Neural-network predictions for real and hypothetical materials (not first-principles results).

ML-HSE06 hybrid DFT run on CuTe6Br2 (space group P-1) finished: predicted bandgap = 0.83 eV
ML-r2SCAN meta-GGA run on O-terminated diamond (111) covered by Ni₃Sb finished: interface energy per unit area = -2.02 J/m2